Surrogate-model predictions

| Formula | Symmetry | Case | Theory | Result |
|---|---|---|---|---|
| GaN | - | (B_Ga + Oᵢ) complex | ML-predicted HSE06 | binding energy of the complex (B_Ga⁰ + Oᵢ⁻² → (B_Ga-Oᵢ)⁻², energy released on pairing) 0.35 eV |
| AsGa | - | (Ag_Ga + Clᵢ) complex | ML-estimated HSE06 | binding energy of the complex (Fermi energy at the valence band edge, energy released on pairing) 0.56 eV |
| HfO₄Zr | Pc | (Fe_Hf + Y_Hf) complex, ordered alloy | estimated HSE06 | binding energy of the complex (Fe_Hf⁻³ + Y_Hf⁻¹ → (Fe_Hf-Y_Hf)⁻⁴, energy released on pairing) -0.36 eV |
| GaInO₄Zn | P2/m | (Ge_In + I_O) complex, ordered alloy | ML-predicted HSE06 | binding energy of the complex (Ge_In⁺¹ + I_O⁺¹ → (Ge_In-I_O)⁺², energy released on pairing) -0.24 eV |